Calculated results with some random noise added

With approximate DFT-HSE06, we obtain for the (Sn_Hf–Lu_Hf) defect complex in monoclinic hafnia a binding energy (positive if they attract) (Lu_Hf(-1) + Sn_Hf(0) → Lu_Hf–Sn_Hf(-1)) of 0.16 eV.